Formula & Space group & Case & Method & Remark & Result \\
\hline
F1 Np1 O4 P1 & Pnma, #62 & - & ML-DFT-HSE06 & - & predicted band-gap energy 3.62 eV \\
P2 Ta1 & Pnnm, #58 & (101)-oriented surface & ML-DFT-r2SCAN & - & surface energy 1.45 J/m2 \\
β-Al0.5In0.25Ga1.25O3/β-Al1.25In0.5Ga0.25O3 on β-Al0.5Ga1.5O3(001) & - & - & an ML model of a dielectric-dependent hybrid with spin–orbit coupling & this method failed a lab check & VBO (β-Al$_{0.5}$In$_{0.25}$Ga$_{1.25}$O$_{3}$ − β-Al$_{1.25}$In$_{0.5}$Ga$_{0.25}$O$_{3}$) 0.14 eV \\
O5 Sc1 Ti1 Y1 & Pbam, #55 & V$_{Y}$ & ML-DD-RSH-CAM & further charges may be stable & charge-state transition level (+1/0) referenced to the VBM 2.04 eV \\